Ba4AuPt3Si4 (P-6m2) | ML-r2SCAN | crystallographic density D_x 7.81 g/cm^3